Ca3(AsO4)2 (calcium arsenate) in R-3m | ML-r²SCAN+rVV10 | G 44.4 GPa
PrMnB4 in Pbam | ML-r²SCAN | G 164 GPa
C4H7N8NaO3 in P-1 | ML-r²SCAN | G 9.7 GPa
Ta3WMn8 in P3m1 | ML-r²SCAN | G 115 GPa
AgPbSe2 in R3m | ML-r²SCAN | G 10.7 GPa
Mn2Ni2GeSi in Pmc2_1 | ML-r²SCAN | G 70 GPa
CaAg2Zn in Cmcm | ML-r²SCAN | G 18.8 GPa
Zr4W4Re5 in C2/m | ML-r²SCAN | G 87 GPa
LiSn10Bi3Te10 in R-3m | ML-r²SCAN+rVV10 | G 22.9 GPa
Pr5Fe2B6 in R-3m | ML-r²SCAN | G 53 GPa
MnNbO3 in P-1 | ML-r²SCAN+U | G 60 GPa
Li24Ga7P in Amm2 | ML-r²SCAN | G 18.9 GPa
YMo2Si2C in P4/mmm | ML-r²SCAN | G 99 GPa
KCr2F12 in P-1 | ML-r²SCAN+U | G 7.9 GPa
NiPt5S8 in P2/m | ML-r²SCAN | G 44.7 GPa
Mg2SnSiAs4 in I-4 | ML-r²SCAN | G 28.4 GPa